Estimated by a model fitted to DFT

## polar orthorhombic HfO2, Fe_Hf-V_Hf complex
estimated HSE06 results
energy released by the reaction Fe_Hf(-1) + v_Hf(-1) → Fe_Hf–v_Hf(-2): 0.33 eV

## 4H-SiC, nearest-neighbour pair of Ga at a site normally held by C and O substituting for Si
ML-predicted HSE06 results
binding energy (positive if they attract) (Ga_C(-1) + O_Si(0) → Ga_C–O_Si(-1)): 2.28 eV